Output of a DFT surrogate for real and hypothetical materials:

| formula | space group | case | functional | remark | result |
|---|---|---|---|---|---|
| LiSrGdS3 | C2/m | - | ML-DFT-r2SCAN | - | electron effective mass m* 0.5 m₀ |
| KTe₄ | P2₁/c | antimony substitutional on tellurium | ML-DD-RSH-CAM | further charges may be stable | charge-state transition level (0/-) referenced to the VBM 0.2 eV |
| GeS monolayer contacted by TiN(110) | - | - | ML-r2SCAN+rVV10 with HSE06 band edges | this method failed a lab check | n-SBH 1.2 eV |
| monoclinic As₂Se₃(010)/hexagonal MoS₂(0001) | - | - | ML-r2SCAN+rVV10 with HSE06 band edges | - | valence band discontinuity ΔEv (positive if higher in As₂Se₃) 0.0 eV |
| bilayer PdS | - | - | ML-r2SCAN+rVV10 | this method failed a lab check | work of adhesion (Wad) 0.50 J/m2 |
| P-6m2 WN(0001) on Pnma MoO3(100) | - | - | ML-r2SCAN+rVV10 with HSE06 band edges | this method failed a lab check | n-SBH 0.2 eV |
| diamond(111) covered by V₂C | - | - | ML-DFT-r2SCAN | - | interface energy E_int 3.8 J/m2 |
| amorphous In64Sn12Si12Mg12 oxide | - | - | ML-r2SCAN+rVV10 | a learned potential made the glass | elastic modulus 107 GPa |